Formula & Space group & Method & Result \\
\hline
Ba1 La3 Mg2 & P4mm & ML-DFT (r2SCAN) & imaginary dielectric function ε2(633 nm) 16 \\
CaGa2F8 & I422 & ML-DFT (r2SCAN) & elastic modulus c33 153 GPa \\